Within ML-HSE06 hybrid DFT, TiGe2O6 [C2, No. 5] is found to have an optical refractive index of 1.68.
Within ML-HSE06 hybrid DFT, KClF [P4122, No. 91] is found to have an optical refractive index of 1.548.
Within ML-HSE06 hybrid DFT, zinc iodide (ZnI2) [P-1, No. 2] is found to have an optical refractive index of 2.02.
lanthanum phosphate (LaPO4) [P2/c, No. 13] was studied in ML-HSE06, of the electrons alone, at long wavelengths, where its optical refractive index equals 1.77.
LaScO3 [R-3c] was studied in ML-HSE06 hybrid DFT, where its optical refractive index equals 2.08.
Within ML-r2SCAN meta-GGA, Li3AgO3 [P42/mnm, No. 136] is found to have an optical refractive index of 2.16.
Within ML-r²SCAN+U and HSE06, magnesium chromite (MgCr2O4) [Pmmn, No. 59] is found to have an optical refractive index of 2.00.
Within ML-r²SCAN, of the electrons alone, at long wavelengths, MgGaAsS [R3m, No. 160] is found to have an optical refractive index of 2.62.
Cs4FeRuO6 [P-1, No. 2] was studied in ML-HSE06 hybrid DFT, where its optical refractive index equals 1.92.
Within ML-r²SCAN, of the electrons alone, at long wavelengths, TlSiSe3 [R-3] is found to have an optical refractive index of 2.97.
Within ML-HSE06 hybrid DFT, Li3AgS2 [Ibam] is found to have an optical refractive index of 2.11.
lanthanum niobate (LaNbO4) [Pna21, No. 33] was studied in ML-HSEsol, of the electrons alone, at long wavelengths, where its optical refractive index equals 2.14.
Within ML-r²SCAN and r²SCAN+rVV10, Ca3Bi3SeO6F7 [P-4, No. 81] is found to have an optical refractive index of 1.91.
silver hexafluorogermanate (Ag2GeF6) [P42/mnm, No. 136] was studied in ML-r²SCAN0, of the electrons alone, at long wavelengths, where its optical refractive index equals 1.494.
InCrMoO6 [C2] was studied in ML-r²SCAN+U and HSE06, where its optical refractive index equals 2.31.
Y7MgNb8O32 [P3, No. 143] was studied in ML-PBE0, of the electrons alone, at long wavelengths, where its optical refractive index equals 2.18.